Learned estimates of DFT results for real and hypothetical materials (not first-principles results).

[ML-r2SCAN+D3] a-Ga19Ge42S39 (at.%) (remark: a learned potential made the glass): formation energy E_f = -0.3 eV atom⁻¹